Approximate values from a learned model for real and hypothetical materials (not calculations).

1. amorphous Mg61Sc25La14 oxide: an ML model of a learned potential mass density ρ_m 3.92 g/cm³
2. Al4Mo2O9 (P-3c1): ML-r²SCAN+U and HSE06 ε_∞ 3.99
3. sodium trivanadate (P21/m): ML-r2SCAN ε_∞ 4.59
4. Al(111)/Ca2SiO4(100): ML-r²SCAN+rVV10 (remark: this method failed a lab check) work per unit area to separate the interface into two free surfaces 0.75 J/m²
5. AgCuCdSnS4 (I-4), antimony on the tin site (Sb_Sn): ML-r²SCAN+rVV10 with HSE06 band edges (remark: further charges may be stable) (1+/0) CTL above the VBM 0.75 eV
6. Si0.375Ge0.625/Si0.875Ge0.125 on Si0.25Ge0.75(110): ML-HSE06+SOC (remark: this method failed a lab check) conduction band offset of Si0.875Ge0.125 with respect to Si0.375Ge0.625 -0.33 eV
7. Zn4Al2Se5 (I41/amd), (101) surface: ML-r²SCAN+rVV10 workfunction 4.16 eV
8. monolayer MoSSe (Se side down) on TiN(100): ML-r²SCAN+rVV10 with HSE06 band edges (remark: this method failed a lab check) n-type SBH 0.26 eV
9. BaO(100)/Ge(111) heterojunction, fit 2: ML-r²SCAN+rVV10 with HSE06 band edges valence band offset of BaO with respect to Ge -2.24 eV
10. I4/mmm WSi2(001) on Pa-3 SrN2O6(111): ML-r²SCAN+rVV10 (remark: this method failed a lab check) work per unit area to separate the interface into two free surfaces 1.33 J/m²
11. Li3Y2In8Pd3 (C2/m): ML-r2SCAN Drude plasma energy ħΩ_p 3.70 eV
12. glassy Ge–Sb–Te (25 at.% Ge, 34 at.% Sb and 41 at.% Te): ML-r²SCAN+rVV10 (remark: a learned potential made the glass) E_form 0.07 eV atom⁻¹
13. GaGeSb (Imm2): ML-r2SCAN enthalpy of formation -0.07 eV atom⁻¹
14. glassy Si-Al-Sr-O-N (cation ratio Si:Al:Sr = 66:26:8, N/(N+O) = 0.26): an ML model of a learned potential mass density ρ_m 2.80 g/cm³
15. AgRu3Sb12 (R-3): ML-r²SCAN+rVV10 Drude plasma energy ħΩ_p 1.84 eV
16. spinel zinc rhodate: ML-r2SCAN enthalpy of formation -1.15 eV atom⁻¹
17. Ga0.9375Al0.0625As/In0.25Al0.3125Ga0.4375As0.75P0.25 (substrate: GaAs(001)): ML-HSE06+SOC (remark: this method failed a lab check) valence band offset of Al0.0625Ga0.9375As with respect to In0.25Al0.3125Ga0.4375As0.75P0.25 0.18 eV
18. WO3(001) covered by Pd(111): ML-r²SCAN+rVV10 with HSE06 band edges (remark: this method failed a lab check) n-type SBH -0.45 eV
19. ZrSiTe/1L-SnSe2 junction: ML-r²SCAN+rVV10 unrelaxed work of separation W_sep 0.26 J/m²
20. zinc hexafluorostannate (P-1), (010) surface, from the bulk band edges: ML-r2SCAN ionization energy 10.34 eV
21. Li2Mn3FeB2O9 (Cc): ML-r²SCAN+U and HSE06 ε_s 10.4
22. monolayer α-In2Se3 (tetrahedral In down) on Sb(01-12): ML-r²SCAN+rVV10 unrelaxed work of separation W_sep 0.28 J/m²
23. MgGa2SiO6 (Imm2): ML-r2SCAN enthalpy of formation -2.51 eV atom⁻¹
24. OsMg6 (Cmcm): ML-r2SCAN estimated band-gap energy 0.00 eV
25. Lu6TeO12 (P-1), (001) surface: ML-r2SCAN ionization energy 5.64 eV
26. Pt2Te3(0001)/CuInS2(110): ML-r²SCAN+rVV10 (remark: this method failed a lab check) work per unit area to separate the interface into two free surfaces 0.37 J/m²
27. Sn(SeO3)2 (P21/c), Y on Sn's site, in the growth that favours it most: ML-r²SCAN with HSE06 band edges (remark: further charges may be stable) formation energy ΔE_f with the Fermi level at the center of the bandgap 1.04 eV
28. Si0.03125Ge0.96875/Si0.5Ge0.5 on Si0.875Ge0.125(110): ML-HSE06+SOC (remark: this method failed a lab check) valence band offset of Si0.03125Ge0.96875 with respect to Si0.5Ge0.5 0.52 eV
29. ZnSe0.0625S0.9375/Ge (substrate: GaAs(001)): ML-HSE06+SOC (remark: this method failed a lab check) conduction band offset of Ge with respect to ZnS0.9375Se0.0625 -0.10 eV
30. AlSb0.4375As0.5625/InP (substrate: In0.625Al0.375As(001)): ML-HSE06+SOC (remark: this method failed a lab check) conduction band offset of InP with respect to AlAs0.5625Sb0.4375 -0.57 eV
31. amorphous B64Nb15Fe21: ML-r2SCAN (remark: a learned potential made the glass) material density 6.46 g/cm³
32. La2Si3Ir2Pt (P4/m): ML-r2SCAN shear modulus G 72 GPa